Rough figures, taken from calculations and perturbed at random

We ran approximate HSE06 on C on N's site next to C on N's site in wurtzite GaN in P63mc and found that its binding energy, neutral complex from neutral partners is -0.01 eV.